Machine-learning estimates, not calculations

Compound, Case, Theory, Binding energy (positive if they attract) (Fermi level at the conduction band's bottom) [eV]
2H-WS₂, (Coᵢ–Si_W) defect complex, ML-HSE, 1.1